Values estimated by a neural network for known or invented materials (not first-principles results)

## cubic Co4In3Ge [Im-3m], (321) surface plane
ML-BEEF-vdW, on RPBE's structures results
BEEF-vdW-computed energy of adsorption for CO: -1.8 eV

## triclinic Mg2Ta9GeC4 [P-1], (110) surface plane
ML-RPBE results
adsorption energy of CH3 calculated with the RPBE functional: -0.1 eV